{"formula": "Cu2HfLi2S4 (001) surface", "sg": "C2/m", "xc": "ML-r2SCAN", "ionization potential (IP) [eV]": 3.83}
{"formula": "B2La2O12Zr3 (21-34) surface", "sg": "R-3", "xc": "ML-r2SCAN", "ionization potential (IP) [eV]": 6.15}
{"formula": "CaF6Sr2 (10-12) surface", "sg": "P-3m1", "xc": "ML-r²SCAN+rVV10", "ionization potential (IP) [eV]": 8.18}
{"formula": "cadmium germanium phosphide (110) surface", "sg": "I-42d", "xc": "ML-r2SCAN", "ionization potential (IP) [eV]": 5.56}
{"formula": "As2LaLi3 (11-20) surface", "sg": "P63mc", "xc": "ML-r2SCAN", "ionization potential (IP) [eV]": 3.93}
{"formula": "RbYBr4", "sg": "C2/c", "case": "(100) surface", "xc": "ML-r²SCAN+rVV10", "ionization potential (IP) [eV]": 6.76}
{"formula": "Bi3F20Mg2Na3Sr2 (151) surface", "sg": "Cmmm", "xc": "ML-r2SCAN", "ionization potential (IP) [eV]": 7.44}
{"formula": "O3RaSr2 (010) surface", "sg": "Fddd", "xc": "ML-r2SCAN", "ionization potential (IP) [eV]": 3.34}
{"formula": "S5Sm2Zr (201) surface", "sg": "Pnma", "xc": "ML-r²SCAN+rVV10", "remark": "4f levels left out", "ionization potential (IP) [eV]": 5.73}
{"formula": "Ca3Co2O6 (001) surface", "sg": "I4/mmm", "xc": "ML-r²SCAN+rVV10", "ionization potential (IP) [eV]": 4.10}
{"formula": "CrF6Pu (100) surface", "sg": "P21/m", "xc": "ML-r²SCAN+U", "ionization potential (IP) [eV]": 6.23}
{"formula": "Li2Be2AsP", "sg": "P4/nmm", "case": "(001) surface", "xc": "ML-r2SCAN", "ionization potential (IP) [eV]": 3.05}
{"formula": "BiNaTe2 (100) surface", "sg": "I41/amd", "xc": "ML-r2SCAN", "ionization potential (IP) [eV]": 4.98}
{"formula": "O6PtSrTe (10-10) surface", "sg": "P312", "xc": "ML-r2SCAN", "ionization potential (IP) [eV]": 5.66}
{"formula": "Cs2GeTe3 (001) surface", "sg": "Cmc21", "xc": "ML-r²SCAN+rVV10", "ionization potential (IP) [eV]": 4.25}
{"formula": "Fe2O3", "sg": "Imm2", "case": "(100) surface", "xc": "ML-r2SCAN", "ionization potential (IP) [eV]": 6.03}
{"formula": "C2O6PtRb2 (111) surface", "sg": "C2/m", "xc": "ML-r2SCAN", "ionization potential (IP) [eV]": 4.34}
{"formula": "Cd2LaLiTe4 (0001) surface", "sg": "P-3m1", "xc": "ML-r²SCAN+rVV10", "ionization potential (IP) [eV]": 4.79}
{"formula": "HoK2Se4Tb (013) surface", "sg": "Immm", "xc": "ML-r2SCAN", "remark": "4f levels left out", "ionization potential (IP) [eV]": 4.79}
{"formula": "O6Pt2Ti (101) surface", "sg": "P2/m", "xc": "ML-r2SCAN", "ionization potential (IP) [eV]": 6.75}
{"formula": "Ag3AuSSe (221) surface", "sg": "P-1", "xc": "ML-r2SCAN", "ionization potential (IP) [eV]": 5.45}
{"formula": "CaAl2GeO6", "sg": "P21/c", "case": "(010) surface", "xc": "ML-r2SCAN", "ionization potential (IP) [eV]": 6.91}
{"formula": "thallium manganese fluoride (11-26) surface", "sg": "R3c", "xc": "ML-r²SCAN+U", "ionization potential (IP) [eV]": 5.25}
{"formula": "C3H15Mo3N3S4", "sg": "P-1", "case": "(10-1) surface", "xc": "ML-r²SCAN+rVV10", "ionization potential (IP) [eV]": 4.07}